These calculated values have been blurred a little, so none is exact

S substituting for O paired with W in place of one Hf atom in monoclinic HfO2 was studied in approximate HSE06 (remark: a level of S_O–W_Hf may be missing), where its +4/+2 ionization level above the VBM equals 1.52 eV.